Compound & Symmetry & Case & Theory & Remark & Result \\
\hline
NbTaLi2O6 & R3, No. 146 & Cr_Li center, at the chemical potential limit most favorable to the defect & ML-r²SCAN with HSE06 band edges & further charges may be stable & defect formation enthalpy with the Fermi energy at midgap -2.22 eV \\
BaO (barium oxide) & P63/mmc, No. 194 & (10-11) surface & ML-r²SCAN+U & - & surface energy 0.62 J/m2 \\
Pb(110)–single-layer InSe interface & - & - & ML-r²SCAN+rVV10 & - & unrelaxed work of separation W_sep 0.35 J/m2 \\
S in Cu at 400 K & - & - & ML-r²SCAN & - & Gibbs free energy of grain boundary segregation -1.04 eV \\
Pm-3m SrHg(100) on Fd-3m Si(100) & - & - & ML-r²SCAN+rVV10 & this method failed a lab check & ideal work of separation (W_sep) 1.97 J/m2 \\
ordered Ga0.8Al0.2P & R3m, No. 160 & - & ML-r²SCAN+rVV10 & - & hole effective mass 0.54 m_e \\
Ti2V2Cr4SiC3 & P63/mmc & (11-20) surface & ML-r²SCAN & - & E_vac − E_F 3.93 eV \\
amorphous Co50Al30W20 oxide & - & - & ML-r²SCAN+rVV10 & a learned potential made the glass & E 83 GPa \\
GaAs1−xSbx (x = 0.8125)/In0.125Al0.125Ga0.75As0.5Sb0.5 heterostructure grown on GaSb(001) & - & - & ML-HSE06+SOC & this method failed a lab check & VBO (GaAs0.1875Sb0.8125 relative to In0.125Al0.125Ga0.75As0.5Sb0.5) 0.16 eV \\
(10-10) Fe10AlGe3B2 surface & R-3, No. 148 & - & ML-r²SCAN & - & E_vac − E_F 4.64 eV \\
Ag3ScAs2O8 & C2/m, No. 12 & - & ML-HSE06 with spin-orbit coupling where it matters, over all directions & - & conduction-band effective mass 0.40 m_e \\
Pt4Pd4SnAgSc2 & Pmc21, No. 26 & - & ML-r²SCAN & - & heat of formation -0.75 eV/atom \\
In0.0625Al0.9375P/GaP0.625Sb0.375 on GaAs(001) & - & - & ML-HSE06+SOC & this method failed a lab check & VBO (In0.0625Al0.9375P relative to GaP0.625Sb0.375) -1.17 eV \\
KLi2(NH2)3 & Cmcm & - & ML-HSE & - & ε_∞ 2.57 \\
Fe4Tc & I4/mmm & - & ML-r²SCAN+rVV10 & - & estimated bandgap 0.00 eV \\
C6H7BrO4 & P21, No. 4 & - & ML-r²SCAN & - & compression modulus 12.2 GPa \\
AlN(000-1) contacted by SrVO3 & - & - & ML-r²SCAN & - & interfacial energy per unit area (γ_int) -1.91 J/m2 \\
amorphous Fe47Al27P26 oxynitride with 31% N & - & - & ML-r²SCAN+rVV10 & a learned potential made the glass & E 120 GPa \\
interface between Ru(0001) and MoO2(100) & - & - & ML-r²SCAN+rVV10 & this method failed a lab check & separation work 2.21 J/m2 \\
MgSc5Ag4Ge6Ir7 & C2/m, No. 12 & - & ML-r²SCAN & - & heat of formation -0.63 eV/atom \\
MgIn2O4 (magnesium indium oxide) & Fd-3m, No. 227 & Br_O center & ML-HSE & further charges may be stable & (+1/0) thermodynamic transition level above the valence band edge 3.59 eV \\
HgCa2TeO6 & R-3 & - & ML-r²SCAN & - & hole effective mass 1.62 m_e \\
Ge3N4(10-10)/Ca2SiO4(100) & - & - & ML-r²SCAN+rVV10 with HSE06 band edges & - & VBO (Ge3N4 relative to Ca2SiO4) 1.39 eV \\
Pt4Pd6GaAl4Ca2 & P31m, No. 157 & - & ML-r²SCAN & - & modulus of elasticity in shear 41.1 GPa \\
Lu15ScO24 & C2 & - & ML-HSE & - & estimated bandgap 5.47 eV \\
AlAuTe2 & I-42d, No. 122 & H_i center & an ML model of the study of a defect (r²SCAN+rVV10, against HSE06's band edges) & further charges may be stable & ΔE_f of the defect at midgap under optimal growth conditions for its formation 1.54 eV \\
(1 1 -1) Mo3WVTi surface & P21/m, No. 11 & - & ML-r²SCAN & - & E_vac − E_F 3.93 eV \\
amorphous Zn0.45Ge0.44Ga0.06Al0.05O1.495 & - & - & ML-r²SCAN+rVV10 & a learned potential made the glass & density ρ 4.83 g/cc \\
P3121 Te(10-10) on P42/nmc ZrO2(100) & - & - & ML-r²SCAN+rVV10 with HSE06 band edges & - & VBO (Te relative to ZrO2) 2.68 eV \\
ZnBe(CH2)2 & I-42d, No. 122 & - & ML-r²SCANh & without LO-TO splitting & highest phonon wavenumber at q = 0 (without LO–TO splitting) 3118 1/cm \\
GeSe2 (germanium diselenide) & Fdd2, No. 43 & In_Ge center & ML-r²SCAN+rVV10 with HSE06 band edges & further charges may be stable & (0/-1) thermodynamic transition level above the valence band edge 0.73 eV \\
Sc5AsSe5 & C2/m & (100) surface & ML-r²SCAN+rVV10 & - & surface energy 0.69 J/m2 \\